Estimates for ideal, clean interfaces

crystal  method  remark  work of separation per unit area [J m⁻²]
hexagonal BaAg5 (11-21)/rhombohedral MgTiO3 (01-12) junction  ML-r2SCAN+rVV10  this method failed a lab check: work of separation  0.92
I41/amd WB(001) on P42/mnm RuIn3(001)  ML-r2SCAN+rVV10  this method failed a lab check: work of separation  2.12
cubic MgTe2 (100)/monoclinic TiS3 (10-1) junction  ML-r2SCAN+rVV10  -  0.33
antiperovskite Ti3InN (100)/orthorhombic FeSe2 (101) junction  ML-r2SCAN+rVV10  this method failed a lab check: work of separation  2.7